Properties predicted by machine learning for materials that may not exist:

## Sn4N3 in Cmmm
ML-r2SCAN results
electrical resistivity at 300 K: 31.1 μΩ cm

## Ni(111)/1L ZrSe3 contact
ML-r2SCAN+rVV10 results
Wad (unrelaxed): 1.89 J/m^2

## Ge14H28CoF2O12 in P-1, (011) surface, from the bulk band edges
ML-HSE06 results
ionisation energy: 6.10 eV

## Rb2K2ZrPo4 in P212121
ML-r2SCAN+rVV10 results
average electron effective mass: 1.86 m_e

## YBaGe in P4/nmm
ML-r2SCAN results
predicted electronic band gap: 0.00 eV

## W9NaRb2Br9Cl18 in P-3
ML-r2SCAN+U results
average electron effective mass: 15.4 m_e

## Y4PS2 in Cmcm
ML-r2SCAN results
E_form: -1.82 eV per atom

## Ti30.2Al3.7O66 glass
ML-r2SCAN+rVV10 results
remark: a learned potential made the glass
ρ: 3.85 g/cm^3

## wurtz-stannite ZnAg2SiS4
ML-r2SCAN results
B0: 67 GPa

## Pt2Cd2Sr3Ba3O12 in R-3c
ML-r2SCAN results
total (electronic + ionic) dielectric constant: 16.2

## AuCoMg4Si2 in P-6m2
ML-r2SCAN results
shear modulus μ: 60 GPa

## niobium-iron-silicon-boron glass (33 at.% Nb, 12 at.% Fe, 5 at.% Si and 50 at.% B)
ML-r2SCAN results
remark: a learned potential made the glass
ρ: 6.89 g/cm^3

## interface of In0.4375Al0.5625As0.875P0.125 with InxGa1−xP (x = 0.9375) on InP(110)
ML-HSE06 + SOC results
remark: this method failed a lab check
conduction band offset Ec(In0.9375Ga0.0625P) − Ec(In0.4375Al0.5625As0.875P0.125): -0.33 eV

## LiTaTe3O12 in P1
ML-r2SCAN results
total (electronic + ionic) dielectric constant: 16.8

## TaBa5N5 in Pbcm
ML-r2SCAN results
average electron effective mass: 0.61 m_e

## Ba(110) in contact with fluorite-type CaF2(110)
ML-r2SCAN+rVV10 results
remark: this method failed a lab check
reversible work per unit area to separate the interface into two free surfaces: 0.56 J/m^2

## Cu4CdGeSn2S8 in P-42m, 300 K
ML-r2SCAN results
phonon thermal conductivity of the isotopically pure crystal: 4.7 W/(m K)

## InLa3 in Fm-3m, lanthanum vacancy hopping, path: the easiest
ML-r2SCAN on a learned potential's paths results
E_mig: 0.37 eV

## C7H4O2ClF in P-1
ML-r2SCAN+rVV10 results
average electron effective mass: 5.5 m_e

## Hf/diamond(111) Schottky junction
ML-r2SCAN results
specific interfacial energy: 1.74 J/m^2

## amorphous La78Si17Hf5 oxynitride with 22% N
ML-r2SCAN+rVV10 results
remark: a learned potential made the glass
Young's modulus (Y): 81 GPa

## titanium-zirconium glass (73 at.% Ti and 27 at.% Zr)
ML-r2SCAN results
remark: a learned potential made the glass; the modulus is about 15% above a fully relaxed glass's
Young's modulus (Y): 77 GPa

## Co2ZnY in Cmcm, (101) face
ML-r2SCAN results
WF: 3.72 eV

## Cu4FeAlSi4 in Ama2, Al–Cu antisite pair, charge: 0
ML-r2SCAN results
site-exchange energy for two neighboring atoms: 0.49 eV